Surrogate-model predictions

compound; case; method; binding energy (positive if they attract) (B_Hf(-1) + Be_i(+2) → B_Hf–Be_i(+1)) [eV]
monoclinic HfO2; defect pair of a B atom occupying a Hf lattice site and interstitial Be; estimated HSE06; 2.17